Estimates, from a fitted model

For each compound: ML-estimated band gap [electron-volts]; ML-estimated polycrystalline bulk modulus [gigapascals]; ML-estimated Debye temperature θ_D [K]; ML-estimated melting point [kelvin]; ML-estimated thermal conductivity κ [W/mK]
KLu7S11 | 2.36, 65, 248, 1935, 2.33
K<sub>3</sub>SrMnN<sub>3</sub> | 0.86, 38.3, 278, 1043, 2.00
Ba<sub>0.999</sub>Yb<sub>0.001</sub>HI | 4.04, 23.7, 177, 1121, 1.30
Ta<sub>2</sub>Pt<sub>3</sub>Se<sub>8</sub> | 0.71, 36.4, 182, 1343, 2.69
MgY<sub>2</sub>O<sub>4</sub> (Fd-3m) | 5.97, 139, 530, 2480, 7.2
Cs<sub>2</sub>Ga<sub>10</sub>SnS<sub>18</sub> | 3.18, 34.2, 259, 1303, 1.21
GdFe(BiO<sub>4</sub>)<sub>2</sub> | 1.73, 138, 346, 1414, 2.75
Rb2AgBiBr6 | 2.10, 23.4, 139, 782, 0.366
AsTe<sub>3</sub> | 0.69, 25.5, 162, 603, 1.04
Hg<sub>2</sub>NCl | 2.21, 43.7, 136, 740, 1.24
Ir<sub>0.493</sub>C<sub>0.087</sub>Rh<sub>0.36</sub>Se<sub>2</sub> | 0.71, 113, 262, 1388, 3.40
B<sub>2</sub>W<sub>2</sub>O<sub>9</sub> | 3.54, 43.6, 363, 1115, 8.5
Ge<sub>2</sub>Sb<sub>2</sub>S<sub>2</sub>Se<sub>3</sub> | 1.19, 36.3, 213, 828, 0.79
Cu7SnSe5I | 1.14, 53, 208, 1103, 0.96
NaAg<sub>0.8</sub>Rb<sub>0.2</sub>S | 2.04, 34.8, 241, 1020, 0.78
Fe<sub>0.28</sub>Co<sub>0.72</sub>Sb<sub>2</sub>O<sub>4</sub> | 2.10, 53, 259, 1074, 2.19
La<sub>3</sub>C<sub>2</sub>F<sub>3</sub> | 1.32, 88, 323, 1754, 4.84
Ba<sub>2</sub>V<sub>2</sub>(WO<sub>5</sub>)<sub>3</sub> | 1.99, 65, 310, 1515, 1.54
BeCo<sub>2</sub>MgS<sub>5</sub> | 0.99, 80, 393, 1389, 3.28
In<sub>2</sub>HgP<sub>2</sub>H<sub>6</sub>O<sub>12</sub> | 3.97, 55, 334, 882, 1.57
Ge0.81Sn0.19 | 0.44, 70, 312, 822, 7.6
SrP2GeS8 | 3.05, 28.2, 261, 1033, 1.17
MgZr<sub>0.01</sub>Ti<sub>0.99</sub>O<sub>3</sub> | 4.24, 163, 687, 1988, 5.9
Lu<sub>2</sub>(MoO<sub>4</sub>)<sub>3</sub> | 3.71, 53, 300, 1467, 2.75
AlO<sub>7</sub>P<sub>4</sub>Y<sub>3</sub>Zn<sub>3</sub> | 2.22, 110, 432, 1638, 2.64
SNa<sub>2</sub>Se | 1.76, 23.3, 249, 801, 1.09
Cs2LiGaCl6 | 5.71, 18.5, 182, 722, 0.66
SnGe<sub>0.8</sub>Zn<sub>0.2</sub>S<sub>3</sub> | 2.15, 22.3, 227, 935, 1.09
PbGdCuS3 | 1.75, 54, 226, 1320, 0.77
Fe0.4Ga0.6Cl3 | 2.89, 13.6, 188, 476, 1.51
InSnPSe | 0.65, 39.8, 202, 1000, 3.46
Zr<sub>2</sub>TlGaTe<sub>6</sub> | 0.51, 26.7, 162, 1197, 0.57